Calculated results with some random noise added

Q: What does approximate HSE06 give for Ta at a site normally held by Hf directly beside a single C atom replacing O in monoclinic HfO2?
A: The fixed-charge binding energy for C_O(-2) + Ta_Hf(0) → C_O–Ta_Hf(-2) is 0.45 eV.

Q: What does approximate HSE06 give for the nearest-neighbour configuration of Ge on the Si sublattice and a single B atom replacing Si in 4H-SiC in P63mc?
A: The Fermi-level-dependent binding energy at mid-gap is -0.03 eV.

Task: estimate the approximate HSE06 result for a silicon atom occupying an aluminum site beside a C_N substitution in wurtzite AlN in P63mc.
Answer: binding energy (positive if they attract) (between neutral defects) 5.04 eV

Q: What does approximate HSE06 give for a nearest-neighbor pair of Cd on the Ga site and substitutional C on the N sublattice in wurtzite GaN?
A: The binding energy when E_F lies at mid-gap is -0.33 eV.

Task: estimate the approximate HSE06 result for C on O's site next to interstitial Ga in β-Ga2O3 (remark: C_O–Ga_i(+6) may not be converged).
Answer: pair binding energy at total charge +6 -1.34 eV

Task: estimate the approximate HSE06 result for B on the Si sublattice adjacent to the C_O substitutional defect in alpha-quartz SiO2 (remark: B_Si–C_O(-3) has rearranged away from the named sites; B_Si–C_O(-3) may not be converged).
Answer: complex binding energy for total charge -3 -1.62 eV

Task: estimate the approximate HSE06 result for Al on Zr's site next to a vacancy of O in Hf0.5Zr0.5O2 in hafnia's polar orthorhombic form, with Hf and Zr in alternate (001) planes.
Answer: binding energy of the complex formed via Al_Zr(-1) + v_O(+2) → Al_Zr–v_O(+1) 1.25 eV

Q: What does approximate HSE06 give for a single Te atom replacing As in the first coordination shell of Zn at a site normally held by Ga in CuAu-type InGaAs2 (an ordered alloy)?
A: The complex binding energy, Te_As(+1) + Zn_Ga(-1) → Te_As–Zn_Ga(0) is 0.17 eV.

Task: estimate the approximate HSE06 result for the V_O-V_O pair in monoclinic ZrO2.
Answer: binding energy (positive if they attract) (v_O(0) + v_O(0) → v_O–v_O(0)) 0.25 eV

Q: What does approximate HSE06 give for a complex of a Nb atom occupying a Mo site and a missing Mo atom in 2H-MoS2?
A: The binding energy for Nb_Mo(-1) + v_Mo(0) → Nb_Mo–v_Mo(-1) is 0.22 eV.

Task: estimate the approximate HSE06 result for a single Mg atom replacing Al and substitutional Mg on the Al site side by side in θ-Al2O3.
Answer: reaction energy gain for Mg_Al(-1) + Mg_Al(-1) → Mg_Al–Mg_Al(-2) -0.67 eV

Q: What does approximate HSE06 give for a single Sb atom replacing Si paired with N at an interstitial site at nearest-neighbour distance in silicon?
A: The charge-conserving binding energy for Sb_Si(+1) + N_i(-1) → Sb_Si–N_i(0) is 0.22 eV.

Q: What does approximate HSE06 give for Si on Sb's site next to Zn on Ga's site in zinc-blende GaSb?
A: The binding energy (positive if they attract) (Si_Sb(-1) + Zn_Ga(-1) → Si_Sb–Zn_Ga(-2)) is -0.3 eV.

Q: What does approximate HSE06 give for the S_P-V_In pair in zinc-blende InP in F-43m (remark: S_P–v_In(+1) can rearrange into a lower defect; S_P–v_In can rearrange into a lower defect; v_In(0) can rearrange into a lower defect; the host may rearrange around v_In(0); v_In can rearrange into a lower defect)?
A: The binding energy associated with S_P(+1) + v_In(0) → S_P–v_In(+1) is 0.6 eV.

Q: What does approximate HSE06 give for S substituting for Ge next to substitutional In on the Ge site in diamond-cubic Ge in Fd-3m?
A: The binding energy (positive if they attract) (between neutral defects) is 1.96 eV.

Q: What does approximate HSE06 give for a Li atom occupying a Mg site beside Li on the Mg site in MgO in Fm-3m?
A: The neutral binding energy is 0.36 eV.